At the ML-r2SCAN level, ScMgCo4 in No. 216 shows a spectral reflectance R(λ) at 650 nm of 67 %.
At the ML-r²SCAN+rVV10 level, Sr3Cu3Ge2NF in No. 11 shows an elastic stiffness constant C44 of 37 GPa.
At the ML-r²SCAN+rVV10 level, CrIn2SbRu4O12 in Pc shows a mean atomic volume of 11 Å³/atom.
At the ML-r²SCAN and r²SCAN+rVV10 level, Li5In3Ga2P10Se30 in No. 163 shows a lattice contribution to the static dielectric constant of 4.1.
At the ML-r²SCAN shifted to the HSE06 gap level, Ag4BrIH2 in No. 59 shows an estimated optical absorption onset relative to Eg of 0.45 eV.
According to ML-r²SCAN+U and HSE06, NiAl2O5 in Pnnm has a maximum polar-mode LO frequency ωLO of 926 cm-1.
According to ML-r2SCAN, a neutral Si vacancy in BaSb2Si4O12 in C2/c (Si-rich) has a total magnetic moment change ΔM of 0.3 μB.
At the ML-r²SCAN+rVV10 level, Y5Te6 in No. 12 shows a mean atomic volume of 31 Å³/atom.
According to ML-r2SCAN, Ti6Al2Zn2Cu in No. 44 has an interband imaginary permittivity ε″ at 1.5 eV of 27.
According to ML-r2SCAN, In5CoGe7 in No. 1 has an average interband ε₂ between 800 and 2500 nm of 44.
At the ML-r2SCAN level, YPd2W5 in Immm shows a Debye temp. of 319 K.
At the ML-r2SCAN level, Sb24As3Pd in No. 53 shows a high-frequency polarizability α∞ of 85 Å³ per formula unit.